Neural-network predictions for possibly hypothetical materials.

[ML-DFT-r2SCAN] Pb3Nb on amorphous HfO2 with 2 O/nm² between them (remark: a learned potential made the glass; this method failed a lab check): effective work function (EWF) = 4.37 eV